ML-HSE06 gives a neutral O vacancy defect in LuAgSn₂O₆ [C2/c] (O-rich) a formation enthalpy of 2.84 eV. ML-r²SCAN+rVV10 gives a neutral O vacancy defect in NH₄Ni(HCO₂)₃ [P6₃] (O-rich) a formation enthalpy of 3.76 eV. ML-r²SCAN+rVV10 predicts that a neutral Sb vacancy defect in Y₄SbTe₃ [I4/mmm] (Sb-rich) has a formation enthalpy of 3.73 eV. ML-r2SCAN gives a neutral O vacancy defect in Ca₂HfO₄ [P4₁22] (O-rich) a formation enthalpy of 6.99 eV. ML-r2SCAN predicts that a neutral N vacancy in NaBaGa3N4 [P2/m] (N-rich) has a formation enthalpy of 2.40 eV. ML-r2SCAN predicts that a neutral Y vacancy defect in Y₂Ni₃Sn₃SbPd [P1] (Y-rich) has a formation enthalpy of 3.65 eV. ML-r2SCAN predicts that a neutral Cr vacancy in La2CrTe [Cmcm] (Cr-rich) has a formation enthalpy of 0.41 eV. ML-r2SCAN gives a neutral Ta vacancy in Ti3TaSn2 [P-3m1] (Ta-rich) a formation enthalpy of 1.64 eV. ML-r2SCAN predicts that a neutral Cu vacancy defect in Ba₄AcIn₆Cu₇Ru₃O₂₄ [P1̄] (Cu-rich) has a formation enthalpy of 0.24 eV. ML-r2SCAN gives a neutral Y vacancy defect in YTaO₄ (yttrium tantalate) [C2/c] (Y-rich) a formation enthalpy of 15.18 eV. ML-r2SCAN predicts that a neutral K vacancy defect in K₂Ir₃O₉ [I23] (K-rich) has a formation enthalpy of 4.39 eV. ML-r²SCAN+U+rVV10 predicts that a neutral H vacancy defect in LuI₂·H₂O [Pnma] (H-rich) has a formation enthalpy of 1.35 eV.